Predictions of a model fitted to DFT for possibly hypothetical materials

Calculations on GeO₃Pd [#51] with ML-r²SCAN yield a predicted VBM–CBM gap of 0.91 eV. With ML-r2SCAN+rVV10, we obtain for amorphous Al55Nb38Zr7 oxide (remark: a learned potential made the glass) an E-modulus of 117 GPa.